Estimated by a model fitted to DFT

According to estimated HSE06, one F atom in place of a host O atom as a nearest neighbour of an extra Co atom between lattice sites in β-Ga2O3 (C2/m) has a binding energy (positive if they attract) (F_O(+1) + Co_i(+1) + 2 e⁻ → F_O–Co_i(0)) of -0.27 eV.
At the ML-HSE06 level, Sc on Hf's site next to Si on Hf's site in polar orthorhombic HfO2 shows a binding energy for Sc_Hf(+1) + Si_Hf(+1) → Sc_Hf–Si_Hf(+2) of 0.37 eV.
According to estimated HSE06, a single Sc atom replacing Si and a single O interstitial on neighbouring sites in α-quartz SiO2 has a binding energy (positive if they attract) (Sc_Si(+1) + O_i(+1) → Sc_Si–O_i(+2)) of 2.11 eV.
At the surrogate HSE06 level, the Hf_Ga-V_Ga complex in hexagonal GaN shows a binding energy, neutral complex from neutral partners of 2.82 eV.
According to ML-HSE06, a complex of O substituting for Si and the Au_Si substitutional defect at nearest-neighbour separation in diamond cubic Si (Fd-3m) has a neutral complex dissociation energy of 2.1 eV.
At the ML-estimated HSE06 level, the 1NN complex of a single O interstitial with Be substituting for Hf in HfZrO4 (Pc) (an ordered alloy) shows a pair binding energy at total charge -2 of 0.91 eV.
At the ML-estimated HSE06 level, Be on Al's site next to Hf on Al's site in alpha-Al2O3 (R-3c) shows a binding energy (positive if they attract) (Be_Al(-1) + Hf_Al(0) → Be_Al–Hf_Al(-1)) of 0.4 eV.